These notes report only estimates from a machine-learned model of what the named methods would give, not calculations or measurements. Some random noise has been added.

In the case of the B_Ge substitutional defect in the interfacial region of NiSi2/Ge (100) (remark: an idealized interface), the dopant segregation energy (positive if the dopant prefers the semiconductor interior to every interface site) from estimated r²SCAN is -1.2 eV.
As for the La/Si (111) interface with interstitial ruthenium (remark: an idealized interface), the interfacial dopant segregation energy with estimated r²SCAN comes out at -2.3 eV.
At the estimated r²SCAN level, the interfacial dopant segregation energy for indium occupying one Si site at the GdSi2/Si (110) interface (remark: an idealized interface) is -1.9 eV.
Using estimated r²SCAN, we find that the segregation energy (minimum dopant energy over interface sites minus its energy within the semiconductor) for TiNi2Ga on Ge (110) with a single manganese interstitial at the interface (remark: an idealized interface) is -2.9 eV.
The estimated r²SCAN value of the segregation energy (dopant energy at the best interface site minus that inside the semiconductor) for one sulfur atom in an interstitial position at the plane of contact between Ni2Ge and Ge (110) (remark: an idealized interface) is -1.8 eV.
